At the ML-r2SCAN+rVV10 level, the TiN(001) (rock salt structure)–Ta(110) interface (remark: this method failed a lab check) shows a work of separation of 2.97 J/m².
At the ML-r2SCAN meta-GGA level, Cu5Au2Ti [I4/mmm] shows an energy of formation of -0.08 eV per atom.
At the ML-r2SCAN+rVV10 with HSE06 band edges level, the V2O5(001) (shcherbinaite structure)–Pd(111) interface shows an electron barrier of 0.54 eV.
According to ML-r2SCAN meta-GGA, Cs2PtGe3 [P-62m] has a bulk modulus of 24.2 GPa.
According to ML-r2SCAN meta-GGA, Ni2RhPdGe2 [R-3m] has a shear modulus of 55 GPa.
At the ML-r2SCAN meta-GGA level, the a-SiO2/a-HfO2 heterostructure with a ternary oxide interlayer of 75 cation% Zr and 25 cation% Ta (remark: a learned potential made the glass; this method failed a lab check; the HfO2 is largely crystalline) shows a threshold shift of -0.100 V.
At the ML-r2SCAN+rVV10 level, melt-quenched amorphous Ti0.61Zr0.23Bi0.16O1.92 (remark: a learned potential made the glass) shows a density of 5.28 g/cm³.
According to ML-r2SCAN+rVV10 with HSE06 band edges, the Ca-terminated CaTiO3(010) (orthorhombic perovskite structure)–W(110) interface has an electron barrier of 0.26 eV.
According to ML-r2SCAN+rVV10, C12H6F2P2O4Zn [Fdd2] has a hole mass of 9.0 m_e.
At the ML-r2SCAN meta-GGA level, melt-quenched amorphous Zr0.2Ni0.15Ge0.65 (remark: a learned potential made the glass; the modulus is about 15% above a fully relaxed glass's) shows a Young's modulus of 92 GPa.
According to ML-r2SCAN meta-GGA, Vac_Si^{0} in YRh3Si2 [Imma] (Si-rich) has a defect formation energy of 3.35 eV.
At the ML-r2SCAN with HSE06's shift level, amorphous Si64Al36 oxynitride with 28% N (remark: a learned potential made the glass; this method failed a lab check) shows an estimated Tauc gap of 5.58 eV.
At the ML-evGW0 level, chalcopyrite BeSnP2 shows an estimated band gap of 1.86 eV.
At the ML-r2SCAN+rVV10 level, CsHgBrCl2 [P4/mmm] shows an energy of formation of -1.39 eV per atom.
According to ML-HSE06 hybrid DFT, Nd4Si3S12 [R3c] (remark: 4f levels left out) has an estimated band gap of 3.30 eV.
According to an ML model of a dielectric-dependent hybrid + spin-orbit coupling, the SrGeO3/PbZr0.5Sn0.5O3 heterojunction grown on SrTiO3(001) (remark: this method failed a lab check) has an electron barrier from the first layer into the second of 1.67 eV.
At the ML-r2SCAN+rVV10 level, Eu2Al4Si7H21N4 [C2/c] shows a mean electron mass of 1.00 electron masses.
According to ML-HSE06 hybrid DFT, KTmBeTe3 [Cmcm] has an electronic permittivity of 5.98.
At the ML-HSE06 hybrid DFT level, Sc2GeO5 (110) [C2/c] (from the bulk band edges) shows an ionization potential of 8.58 eV.
According to ML-r2SCAN meta-GGA, Cr4AlB5 [Amm2] has an energy of formation of -0.39 eV per atom.
According to ML-r2SCAN meta-GGA, Pb15Th16SbO48 [P1] has an energy of formation of -2.88 eV per atom.
At the ML-r2SCAN+rVV10 level, Zn4Sn3Bi2TeS9 [P212121] (temperature: 300) shows a mean lattice thermal conductivity with one isotope of each element at 300 K by the Boltzmann equation in r2SCAN of 1.26 W/(m K).
According to ML-HSE06, on the structure from r2SCAN, CsMo(SO4)2 [C2/m] has an electronic permittivity in HSE06 of 2.54.
According to an ML model of the study of adsorption in HSE06 (starting from r2SCAN+rVV10's structures), TiGe2 (103) [I4/mmm] has an adsorption energy of S by HSE06 of -1.62 eV.